Estimates, from a fitted model

# ML-estimated elastic constant C44 [GPa]; ML-estimated isotropic shear modulus [GPa]; ML-estimated energy of formation [eV per atom]
ordered Cs₀.₅Rb₀.₅Cl: 5.6 8 -2.27
Ba₀.₈Cd₀.₂ClF: 20.1 21 -3.30
Os3Si: 132 140 -0.10
Tb2Ti2S7: 44.0 41 -1.86
CsF₀.₉I₀.₁: 7.8 9 -2.76
F₂: 1.66 3.5 -0.22
Mg₂CdSe₃: 14.7 16 -1.21
Zr7Ir3: 39.2 32 -0.68
Ba₃Co₂O₆: 39.6 41 -2.26
Ca6Sc2NiPt9O28: 48.8 60 -1.79
RbAlSe₂: 8.7 9 -1.37
Sm₂Ge₂Al₂.₂₅NiGa₆.₇₅: 40.9 42 -0.45
HoSbO₄: 66 71 -2.70
Zn₀.₇₄Fe₀.₁₈Cu₀.₀₆₄Mg₀.₀₁₆Al₁.₉₉O₄: 140 100 -3.02
MnBPt: 67 78 -0.38
SiSnTe₃: 10.4 12 -0.23